Machine-learning estimates, not calculations

Formula	System	Functional	Binding energy (positive if they attract) (between neutral defects) [eV]
monoclinic HfO2	one La atom in place of a host Hf atom immediately neighbouring a single K interstitial	estimated HSE06	5.21